Surrogate-model predictions

When trigonal MgCl₂(0001) grown on rhombohedral ZnPdF₆(0001) is calculated with surrogate r²SCAN+rVV10, the work of separation W_sep is 0.22 J/m².
We ran surrogate r²SCAN+rVV10 on P-62m Pt2Ge(10-11) on R-3m PdCoO2(01-12) and found that its work of separation W_sep is 1.87 J/m².
When rhombohedral KHoS₂(10-14) grown on 2H delafossite AgAlO₂(10-10) is calculated with surrogate r²SCAN+rVV10, the work of separation W_sep is 0.77 J/m².
When antifluorite Ir₂P(111) grown on anti-Ruddlesden-Popper Na₄OI₂(001) is calculated with surrogate r²SCAN+rVV10 (remark: this method failed a lab check: work of separation), the work of separation W_sep is 0.49 J/m².
We ran surrogate r²SCAN+rVV10 on hexagonal NbAu₂(10-11) grown on cubic SrMg(100) and found that its work of separation W_sep is 2.64 J/m².
We ran surrogate r²SCAN+rVV10 on fluorite-type DyH₂(111) grown on cubic ScAl₃(111) and found that its work of separation W_sep is 1.59 J/m².
When cubic MgAu(100) grown on trigonal MgBe₂N₂(10-11) is calculated with surrogate r²SCAN+rVV10 (remark: this method failed a lab check: work of separation), the work of separation W_sep is 0.84 J/m².
When hexagonal AlB₂(10-11) grown on cubic TmAu(111) is calculated with surrogate r²SCAN+rVV10, the work of separation W_sep is 2.51 J/m².